Approximate values from a learned model for materials that may not exist (not simulated directly).

With ML-r²SCAN with HSE06's shift, we obtain for amorphous Hf50Al30Co20 oxide (remark: a learned potential made the glass; this method failed a lab check) an estimated optical gap E<sub>opt</sub> from Tauc extrapolation of 4.51 eV. Calculations on non-crystalline S<sub>68</sub>H<sub>17</sub>O<sub>15</sub> (mass density 2.176 g cm⁻³) with ML-r²SCAN (remark: a learned potential made the glass) yield a low-frequency dielectric constant of 6.34. With an ML model of a dielectric-dependent hybrid with spin–orbit coupling, we obtain for the junction between β-(In<sub>0.125</sub>Ga<sub>0.875</sub>)<sub>2</sub>O<sub>3</sub> and β-Al<sub>1.25</sub>In<sub>0.25</sub>Ga<sub>0.5</sub>O<sub>3</sub> grown on β-Al<sub>0.25</sub>In<sub>0.25</sub>Ga<sub>1.5</sub>O<sub>3</sub>(−201) (remark: this method failed a lab check) a valence band lineup (β-In<sub>0.25</sub>Ga<sub>1.75</sub>O<sub>3</sub> measured from β-Al<sub>1.25</sub>In<sub>0.25</sub>Ga<sub>0.5</sub>O<sub>3</sub>) of 0.26 eV. With ML-r²SCAN, quasi-harmonic to first order, we obtain for BaMg2Pt (Cmcm) a direction-averaged linear expansion coefficient α<sub>L</sub>(300 K) computed with the r2SCAN functional of 16.4 ppm/K. Calculations on the junction between BiGaO<sub>3</sub> and LaAlO<sub>3</sub> grown on SrTiO<sub>3</sub>(001) with an ML model of a dielectric-dependent hybrid with spin–orbit coupling (remark: this method failed a lab check) yield a valence band lineup (BiGaO<sub>3</sub> measured from LaAlO<sub>3</sub>) of 0.96 eV. Calculations on Sc<sub>2</sub>Ti<sub>4</sub>Co<sub>3</sub>Pd<sub>11</sub> (Pmmn) with ML-r²SCAN yield a ħω_p of 2.56 eV. Calculations on a barium vacancy in BaSnO<sub>2</sub> (P2<sub>1</sub>/c) with ML-r²SCAN+rVV10 with HSE06 band edges (remark: further charges may be stable) yield a trap level E<sub>t</sub> − E<sub>v</sub> (−1/0) of 0.14 eV. Calculations on a (100)-oriented La<sub>4</sub>Pt<sub>2</sub>Te surface (Cmcm) with ML-r²SCAN yield a work function of 2.94 eV. With ML-HSE06, we obtain for a (21-30)-oriented CaCuPt<sub>2</sub>O<sub>6</sub> surface (P6<sub>3</sub>mc) (from the bulk band edges) an E<sub>vac</sub> − E<sub>VBM</sub> of 6.52 eV. Calculations on In and Se on each other's sites in Zr<sub>8</sub>InSe<sub>3</sub>N<sub>11</sub> (Fmm2) (charge: 0) with ML-r²SCAN yield a formation energy of a pair of neighbouring anti-site defects of 3.84 eV. Calculations on the (40-1) surface of USe2Cl2 (C2/m) with ML-r²SCAN+rVV10 yield an E<sub>vac</sub> − E<sub>VBM</sub> of 5.81 eV. With ML-r²SCAN, we obtain for a neutral aluminum vacancy in Ti<sub>3</sub>AlS<sub>2</sub> (P-43m) (Al-rich conditions) a ΔE<sub>f</sub> of 1.51 eV.